crystal	symmetry	system	theory	remark	result
Ta$_2$O$_5$(111) covered by Mg(0001)	-	-	ML-r2SCAN+rVV10 with HSE06 band edges	-	φ$_{Bn}$ 0.5 eV
ZnS0.1875Te0.8125/Hg0.1875Mg0.8125Se0.6875Te0.3125 on GaSb(001)	-	-	ML-HSE06 + spin-orbit coupling	this method failed a lab check	conduction band offset (Hg$_{0.1875}$Mg$_{0.8125}$Se$_{0.6875}$Te$_{0.3125}$ relative to ZnS$_{0.1875}$Te$_{0.8125}$) -0.4 eV
NbWIn$_2$ (0 1 0)	Pmc2$_1$, no. 26	-	ML-r2SCAN	-	WF 4.2 eV
amorphous As12Ge6S82	-	-	ML-r2SCAN+rVV10	a learned potential made the glass	tensile modulus 11 GPa
BAs(001) contacted by V$_3$Sn	-	-	ML-r2SCAN	-	energy per unit interface area 1.0 J m-2
K3Au4Te4	Pbam	(041) surface	ML-r2SCAN	-	WF 4.2 eV
La$_2$NiTiO$_6$	R$\bar{3}$, no. 148	-	ML-r2SCAN+U+rVV10	-	bulk modulus K 176 GPa
monolayer α-In$_2$Se$_3$ (octahedral In down) in contact with Rh(111)	-	-	ML-r2SCAN+rVV10	-	unrelaxed work of separation W$_{sep}$ 1.8 J m-2
P63/mmc Ti(0001) on Fm-3m KCl(100)	-	-	ML-r2SCAN+rVV10 with HSE06 band edges	this method failed a lab check	φ$_{Bn}$ 0.8 eV
Ni$_9$Si$_4$B$_2$	I$\bar{4}$2m, no. 121	-	ML-r2SCAN	-	intraband plasma frequency 3.0 eV
F-43m BAs(111)B on F-43m GaP(110), fit 3	-	-	ML-r2SCAN+rVV10 with HSE06 band edges	-	valence band offset (BAs relative to GaP) 0.7 eV
AlN(10$\bar{1}$0) (P6$_3$mc) with an AlInAs$_2$(001) (P$\bar{4}$m2) [zincblende (100)] overlayer	-	-	ML-r2SCAN+rVV10	this method failed a lab check	W$_{sep}$ 1.3 J m-2
YPTe	Pnma, no. 62	-	ML-PBEsol + spin-orbit coupling	-	electron-phonon resistivity at 300 K 68 μΩ·cm
In$_3$CrF$_6$ (01$\bar{1}$2)	R$\bar{3}$, no. 148	-	ML-r2SCAN	-	ionization potential (IP) 4.8 eV
Ta$_2$Rh$_3$Zn	P$\bar{3}$m1, no. 164	-	ML-r2SCAN	-	intraband plasma frequency 3.2 eV
ordered Mg$_{0.2}$Cd$_{0.8}$Te	R3m, no. 160	-	ML-r2SCAN+rVV10	-	effective mass of electrons 0.12 m₀